The (100) surface of Li2Sc2TeSe3 in P21 was studied in ML-r2SCAN, where its IP equals 5.43 eV.